crystal; symmetry; functional; estimated band gap [eV]
Ca2BiCl; P63/mmc; ML-HSE06 hybrid DFT; 1.25